## Hf2N2S [P1]
ML-r2SCAN shifted to the HSE06 gap results
estimated onset above band gap: 0.722 eV

## Fe4Ir3 intermetallic [I4/mmm]
ML-r2SCAN meta-GGA results
absorption of a small sphere in water (700 to 1350 nm): 3.62 μm²/μm³

## BaPd5Ag2 [I4/mmm]
ML-r2SCAN meta-GGA results
net moment: 0.000 μB/atom

## SmGaIn intermetallic [P-62m]
ML-r2SCAN meta-GGA results
absorption of a small sphere in water (400 to 700 nm): 10.8 μm²/μm³